Within ML-r2SCAN+rVV10 and r2SCAN, Pa3TaTl12S16 in P-1 is found to have a Fröhlich polaron constant α of conduction electrons of 5. Within ML-r2SCAN+rVV10 and r2SCAN, GeOSe in P21/c is found to have a Fröhlich polaron constant α of conduction electrons of 0.9. Within ML-DFT-r2SCAN, BaAgIrF6 in P312 is found to have a Fröhlich polaron constant α of conduction electrons of 5. B8O in Cm was studied in ML-DFT-r2SCAN, where its Fröhlich polaron constant α of conduction electrons equals 0.13. Within ML-DFT-r2SCAN, SrGe2O5 in C2/c is found to have a Fröhlich polaron constant α of conduction electrons of 1.7. Within ML-DFT-r2SCAN, RbZn2(BO3)Br2 in R32 is found to have a Fröhlich polaron constant α of conduction electrons of 2.8. Within ML-DFT-r2SCAN, BaMgSi2O6 in C2/c is found to have a Fröhlich polaron constant α of conduction electrons of 2.4. Sr3AsSb in P21/c was studied in ML-r2SCAN+rVV10 and r2SCAN, where its Fröhlich polaron constant α of conduction electrons equals 0.8. ZnSiO3 in Imma was studied in ML-DFT-r2SCAN, where its Fröhlich polaron constant α of conduction electrons equals 1.8. Within ML-DFT-r2SCAN, ordered Sr0.5Ca0.5H2F4 in P21 is found to have a Fröhlich polaron constant α of conduction electrons of 5. Zr8W16O63Te in R3 was studied in ML-DFT-r2SCAN, where its Fröhlich polaron constant α of conduction electrons equals 3.6. HgBe3Se4 in P-43m was studied in ML-DFT-r2SCAN, where its Fröhlich polaron constant α of conduction electrons equals 0.5. Within ML-DFT-r2SCAN, Mg2NbN3 in Cmc21 is found to have a Fröhlich polaron constant α of conduction electrons of 1.2. LuTaO4 in P2/c was studied in ML-DFT-r2SCAN, where its Fröhlich polaron constant α of conduction electrons equals 3.6. Within ML-r2SCAN+rVV10 and r2SCAN, YCu3Sc2S6 in C2/m is found to have a Fröhlich polaron constant α of conduction electrons of 1.1. AcPdSbO6 in P21/c was studied in ML-DFT-r2SCAN, where its Fröhlich polaron constant α of conduction electrons equals 4.